ML estimates for real and hypothetical materials (not first-principles results)

With ML-RPBE, we obtain for the (100) surface of Rb2ZrF6 (C2/c) an E_ads(N) from RPBE of 3.42 eV.
With ML-hybrid DFT (HSE06), we obtain for the Se vacancy (V_Se) in Cu3Se2O6F2 (C2/m) (remark: further charges may be stable) a (0/+) CTL above the VBM of 1.11 eV.
With ML-DFT (r2SCAN), we obtain for the (010) IrW3Sr4 surface (Pmmm) a surface formation energy of 0.38 J m⁻².
With ML-HSE06+SOC, we obtain for the GaAs–MgS0.8125Se0.1875 heterointerface, coherently strained to (001)-oriented GaAs (remark: this method failed a lab check) a CBO (MgS0.8125Se0.1875 relative to GaAs) of 0.48 eV.
Calculations on a dilute solid solution of phosphorus in molybdenum (Fm-3m) with ML-DFT (r2SCAN) yield a ΔH_sol (elemental solute reference) of -0.09 eV.
Calculations on Mg5CuO6 (C2/m) with ML-r2SCAN+U yield a predicted VBM–CBM gap of 1.69 eV.
With ML-r2SCAN+U, we obtain for the (110) GeHfO4 surface (Cmmm) a surface formation energy of 1.19 J m⁻².
Calculations on Nb4CoS4 (C2/m) with ML-DFT (r2SCAN) yield a predicted VBM–CBM gap of 0.00 eV.